Within ML-r²SCAN+rVV10, amorphous 44P2O5–33Al2O3–16.5SiO2–6.4K2O (mol%) (remark: a learned potential made the glass) is found to have a mean coordination of the cations of 4.37.

Within ML-HSE06, CaCrF6 (P-1) is found to have a reflectance below the gap of 0.0410.

Mg6Ir2Cu (P-3m1) was studied in ML-r2SCAN, where its states at the Fermi level equals 0.411 per eV per atom.

Within ML-r²SCAN + SOC, CsB(SO4)2 (P-3m1) is found to have a r2SCAN gap with the coupling of 6.88 eV.